Surrogate-model predictions

When Fe(110) on ZrC(110) (rock salt structure) is calculated with ML-r2SCAN+rVV10 (remark: this method has passed no lab check, and failed one on pairs that react), the ideal work of separation (W_sep) is 4.54 J m⁻².